| crystal | symmetry | theory | onset of direct absorption at 1 per μm [eV] |
|---|---|---|---|
| C12H19NNiSi | P-1 | ML-r2SCAN+rVV10 shifted to the HSE06 gap | 4.02 |
| LiLuO2 | P63/mmc, hexagonal | ML-r2SCAN shifted to the HSE06 gap | 5.93 |
| K2Te2O7 | Imma, orthorhombic | ML-r2SCAN shifted to the HSE06 gap | 3.29 |
| Ga2Al4O9 | C2/m, monoclinic | ML-r2SCAN shifted to the HSE06 gap | 5.90 |
| K2Tl2MgSe4 | C2/m | ML-r2SCAN+rVV10 shifted to the HSE06 gap | 1.44 |
| Si2GeH3F9 | P-42m, tetragonal | ML-r2SCAN+rVV10 shifted to the HSE06 gap | 8.59 |
| CaAl7H17IrBr2O4 | R-3m, rhombohedral | ML-r2SCAN+rVV10 shifted to the HSE06 gap | 3.41 |
| CaGe2 | I4/mmm | ML-r2SCAN shifted to the HSE06 gap | 0.79 |
| CuCdMgF6 | P-31c, trigonal | ML-r2SCAN+U shifted to the HSE06 gap | 4.77 |
| Pa3Tl12HgS15 | P-1, triclinic | ML-r2SCAN+rVV10 shifted to the HSE06 gap | 1.74 |
| Au2AgSbSe4 | P1, triclinic | ML-r2SCAN+rVV10 shifted to the HSE06 gap | 1.26 |
| Rb2Ra2(SO4)3 | P213 | ML-r2SCAN shifted to the HSE06 gap | 8.09 |
| RbNpH2Cl8 | P-1 | ML-r2SCAN+rVV10 shifted to the HSE06 gap | 3.16 |
| ScAlCl6 | C2, monoclinic | ML-r2SCAN+rVV10 shifted to the HSE06 gap | 5.25 |
| MgZnBeS3 | P21/c, monoclinic | ML-r2SCAN+rVV10 shifted to the HSE06 gap | 4.65 |
| K2PdCl4F2 | I4/mmm, tetragonal | ML-r2SCAN shifted to the HSE06 gap | 3.21 |